Properties predicted by machine learning for real and hypothetical materials.

With ML-r2SCAN, we obtain for a barium zinc fluoride(511) slab (Cmc2₁) (from the bulk band edges) an ionization potential (IP) of 7.33 eV.
With ML-r2SCAN, we obtain for melt-quenched amorphous Mo₄₉Co₂₃Zr₂₈ (remark: a learned potential made the glass) a material density of 8.60 g/cm^3.
With ML-r2SCAN+rVV10, we obtain for Ba(110) on Sn-ended CaSnO3(010) (orthorhombic perovskite structure) (remark: this method failed a lab check) a work of separation (WoS) of 2.67 J/m².
Calculations on the gadolinium silicide Gd₄Si₃ (I4̄3d) with ML-HSE06 yield an estimated band-gap energy of 0.00 eV.
Calculations on crystalline YC on top of amorphous Al₂O₃ with ML-r2SCAN (remark: a learned potential made the glass; this method failed a lab check) yield an effective workfunction Φ_eff of 3.41 eV.
Calculations on the lead magnesium chloride PbMg₂Cl₆ (P3̄1m) with ML-r2SCAN yield an electronic dielectric constant of 3.26.
With ML-r2SCAN, we obtain for Ca2Pd3O8 (C2/m) an enthalpy of formation of -1.46 eV/atom.
Calculations on amorphous SiO2/HfO2 with an oxide layer of 50% Ga and 50% Sc, at 3.6×10¹⁴ cations/cm² with ML-r2SCAN (remark: a learned potential made the glass; this method failed a lab check; the HfO2 is largely crystalline) yield a threshold voltage shift of -0.034 V.
With ML-HSE06 on a learned potential's paths, we obtain for Sc vacancy migration in scandium carbide Sc₄C₃ (I4̄3d) (ion charge: 3, path: the easiest) a migration energy barrier of 0.90 eV.
Calculations on AuBTe₂ (I4̄2d) with ML-HSE06+D3 yield a low-frequency dielectric constant of 13.4.
Calculations on Na₄In₃AsS₈ (R3̄m) with ML-r2SCAN yield a r2SCAN electronic dielectric constant of 6.55.
With ML-r2SCAN with HSE06 band edges, we obtain for the point defect V_Lu in yttrium lutetium oxide YLu₇O₁₂ (P1̄) (remark: further charges may be stable) an E(1+/0) - E_VBM of 0.79 eV.